ML estimates for possibly hypothetical materials.

a Re3Ti/amorphous HfSiO4 gate stack was studied in ML-DFT-r2SCAN (remark: a learned potential made the glass), where its unrelaxed W_sep equals 2.23 J/m². Within ML-DFT-r2SCAN, Si in dilute solid solution in iridium (No. 225) is found to have a heat of solution with respect to the pure elemental solute of -0.43 eV. Within ML-HSE06 + SOC, the AlAsP (62.5% P)/AlGaAs (25% Al) heterojunction on GaAs(001) (remark: this method failed a lab check) is found to have a valence band offset (first layer relative to the second layer) of -0.64 eV. Within ML-DFT-r2SCAN, a Pb3Tc/amorphous HfO2 gate stack (remark: a learned potential made the glass) is found to have an unrelaxed W_sep of 0.26 J/m². TaC (P31m) was studied in ML-DFT-r2SCAN, where its bulk resistivity at room temperature equals 33.5 μΩ cm. Within ML-HSE06 + SOC, In0.25Ga0.75As0.1875Sb0.8125/InAs0.3125P0.6875 on InAs(001) (remark: this method failed a lab check) is found to have a conduction band offset (second layer relative to the first layer) of -0.29 eV. Interstitial Mo in CaMoO4 (Cmcm) was studied in ML-DD-RSH-CAM (remark: further charges may be stable), where its acceptor ionization energy (0/1-) equals 6.63 eV. Within ML-r2SCAN+rVV10, a-Hf0.88Si0.07Ta0.05O2.02 (remark: a learned potential made the glass) is found to have a ρ of 8.95 g/cm³.